- Ca2Ta9B10Ir4 (Cmcm): ML-r2SCAN interband ε2 (2 eV) 21.1
- GaNiTb2 (Amm2): ML-r2SCAN interband ε2 (2 eV) 16.6
- Ga4Ti14Mg3CN12 (Immm): ML-r2SCAN interband ε2 (2 eV) 16.7
- Pd6Y2Ca3Sr4 (P-1): ML-r2SCAN interband ε2 (2 eV) 9.8
- Al5Pt3Sc2 (Cmc2_1): ML-r2SCAN interband ε2 (2 eV) 17.4
- AgRhLi2 (Pmma): ML-r2SCAN interband ε2 (2 eV) 14.6
- GaIn6Si5 (Immm): ML-r2SCAN interband ε2 (2 eV) 36.6
- Ti4ScN4 (I4/m): ML-r2SCAN interband ε2 (2 eV) 19.2